Surrogate-model predictions

## rutile TiO2, gallium in place of one oxygen atom next to a Sc_Ti substitution
estimated HSE06 results
binding energy (positive if they attract) (Ga_O(+5) + Sc_Ti(-1) → Ga_O–Sc_Ti(+4)): 0.57 eV

## HfO2 in Pca21, B on Hf's site next to Ba on Hf's site
ML-HSE06 results
binding energy of the complex formed via B_Hf(-1) + Ba_Hf(-2) → B_Hf–Ba_Hf(-3): 0.89 eV

## sapphire (Al2O3), substitutional lithium on the aluminum sublattice paired with lutetium substituting for aluminum
ML-predicted HSE06 results
charge-conserving binding energy for Li_Al(0) + Lu_Al(0) → Li_Al–Lu_Al(0): 0.67 eV

## bixbyite In2O3 in Ia-3, complex of a single Lu atom replacing In and Ag on the In sublattice at nearest-neighbour separation
ML-predicted HSE06 results
binding energy (positive if they attract) (Ag_In(-1) + Lu_In(0) → Ag_In–Lu_In(-1)): 0.14 eV

## wurtzite GaN, nearest-neighbour configuration of a single Na atom replacing Ga and a single Cd atom replacing Ga
ML-estimated HSE06 results
charge-neutral pair binding energy: 0.61 eV

## monoclinic ZrO2, W on Zr's site next to interstitial Mn
estimated HSE06 results
pair binding energy (W_Zr(+1) + Mn_i(0) → W_Zr–Mn_i(+1)): 0.75 eV

## 3C-SiC, Ge on C's site next to Ge on Si's site
surrogate HSE06 results
neutral binding energy: -0.13 eV

## c-Si, extra, interstitial beryllium atom paired with a Cr_i interstitial
ML-HSE06 results
energy released by the reaction Be_i(0) + Cr_i(+1) → Be_i–Cr_i(+1): 0.85 eV